Machine-learning estimates, not calculations

ML-estimated HSE06 run on zinc-blende ZnS, F_S-Sc_Zn pair finished: binding energy associated with F_S(-1) + Sc_Zn(+1) → F_S–Sc_Zn(0) = 1.28 eV
ML-predicted HSE06 run on HfZrO4 (Pc), P_Zr-Ti_Hf complex, an ordered alloy finished: binding energy (attraction positive) for P_Zr(+1) + Ti_Hf(0) → P_Zr–Ti_Hf(+1) = 0.41 eV
ML-predicted HSE06 run on rutile GeO2, interstitial F with K on the Ge sublattice as its nearest neighbour finished: association energy for K_Ge(+1) + F_i(0) → K_Ge–F_i(+1) = 1.64 eV
surrogate HSE06 run on zinc-blende CdTe (F-43m), substitutional Be on the Cd sublattice paired with Na replacing a Cd atom finished: energy released by the reaction Be_Cd(0) + Na_Cd(-1) → Be_Cd–Na_Cd(-1) = 0.13 eV
estimated HSE06 run on wurtzite BeO, Mg_Be-Ni_i complex finished: energy gain upon Mg_Be(0) + Ni_i(+1) → Mg_Be–Ni_i(+1) = 0.22 eV
estimated HSE06 run on polar orthorhombic HfO2, C on O's site next to S on O's site finished: stabilization energy of the pair in C_O(+4) + S_O(0) → C_O–S_O(+4) = 1.22 eV
ML-estimated HSE06 run on C (Fd-3m), first-neighbour pair formed by substitutional Sc on the C site and substitutional Cl on the C site finished: energy gain upon Cl_C(-1) + Sc_C(-1) → Cl_C–Sc_C(-2) = 2.06 eV
surrogate HSE06 run on 3C-SiC, complex of Mg at a Si site and a Si atom at an interstitial site finished: binding energy (positive if they attract) (Mg_Si(0) + Si_i(+2) → Mg_Si–Si_i(+2)) = 2.56 eV